Rough figures, taken from calculations and perturbed at random

Q: What does approximate HSE06 hybrid DFT give for a Mg_Si-Si_C pair in 4H-silicon carbide (P63mc, No. 186)?
A: The transition level above valence band (0/-1) is 1.5 eV.

Q: What does approximate HSE06 hybrid DFT give for an In_Zn-Si_Zn pair in B4 zinc oxide?
A: The binding energy (positive if they attract) (Fermi level at mid-gap) is -1.12 eV.

Task: estimate the approximate HSE06 hybrid DFT result for Zr on Y's site next to Zr on Y's site in cubic Y2O3 (Ia-3).
Answer: binding energy (positive if they attract) (Zr_Y(+1) + Zr_Y(+1) → Zr_Y–Zr_Y(+2)) -0.15 eV

Q: What does approximate HSE06 hybrid DFT give for a Si_Ga-Te_As pair in zinc-blende gallium arsenide?
A: The transition level above valence band (+2/0) is 1.25 eV.